1. orthorhombic Sn3GeO8 (#71), Mn replacing Ge: an ML model of the study of a defect (r²SCAN, against HSE06's band edges) (remark: further charges may be stable) defect's formation energy in mid-gap, under the growth that favours it 0.0 eV
2. orthorhombic BeZn4Te4S (#44), N replacing S, in the growth that favours it most: ML-r²SCAN+rVV10 with HSE06 band edges (remark: further charges may be stable) formation energy with Fermi level in mid gap 1.3 eV
3. cubic Bi12HfO20 (#197), N replacing O, in the growth that favours it most: ML-r²SCAN with HSE06 band edges (remark: further charges may be stable) formation energy with Fermi level in mid gap 2.8 eV
4. tetragonal BeCdSn2As4 (#82), Sb replacing Sn, in the growth that favours it most: ML-r²SCAN+rVV10 with HSE06 band edges (remark: further charges may be stable) formation energy with Fermi level in mid gap 0.6 eV
5. Hf3O3N2 (Cm), interstitial B, in the growth that favours it most: ML-r²SCAN with HSE06 band edges (remark: further charges may be stable) formation energy with Fermi level in mid gap 2.1 eV
6. CuInSiS4 (I-4), Al on Si's site, in the growth that favours it most: ML-r²SCAN with HSE06 band edges (remark: further charges may be stable) formation energy with Fermi level in mid gap 0.2 eV
7. tetragonal Zr3SiO8 (#121), Ta replacing Zr, in the growth that favours it most: ML-r²SCAN with HSE06 band edges (remark: further charges may be stable) formation energy with Fermi level in mid gap -0.8 eV
8. orthorhombic AgBSe2 (#33), Ni interstitial, in the growth that favours it most: ML-r²SCAN with HSE06 band edges (remark: further charges may be stable) formation energy with Fermi level in mid gap 1.8 eV
9. monoclinic Li2In2Te3S (#5), S-site vacancy, in the growth that favours it most: ML-r²SCAN+rVV10 with HSE06 band edges (remark: further charges may be stable) formation energy with Fermi level in mid gap 1.2 eV
10. triclinic Sc2TiO5 (#2), Zr replacing Sc, in the growth that favours it most: ML-r²SCAN with HSE06 band edges (remark: further charges may be stable) formation energy with Fermi level in mid gap -1.4 eV
11. tetragonal silica (SiO2) (#136), Ge interstitial, in the growth that favours it most: ML-r²SCAN with HSE06 band edges (remark: further charges may be stable) formation energy with Fermi level in mid gap 8.2 eV
12. rhombohedral BaRuF6 (#148), Ru-site vacancy, in the growth that favours it most: ML-r²SCAN with HSE06 band edges (remark: further charges may be stable) formation energy with Fermi level in mid gap 2.9 eV
13. tetragonal MgCdS2 (#115), Cd-on-S antisite defect, in the growth that favours it most: ML-r²SCAN with HSE06 band edges (remark: further charges may be stable) formation energy with Fermi level in mid gap 2.2 eV
14. rhombohedral K4Sc3US8 (#166), S-site vacancy, in the growth that favours it most: ML-r²SCAN with HSE06 band edges (remark: further charges may be stable) formation energy with Fermi level in mid gap 1.1 eV
15. monoclinic RaGa2Si2O8 (#15), O-site vacancy, in the growth that favours it most: ML-r²SCAN with HSE06 band edges (remark: further charges may be stable) formation energy with Fermi level in mid gap 1.2 eV
16. cubic Mg3CdS4 (#215), B interstitial: an ML model of the study of a defect (r²SCAN+rVV10, against HSE06's band edges) (remark: further charges may be stable) defect's formation energy in mid-gap, under the growth that favours it 4.0 eV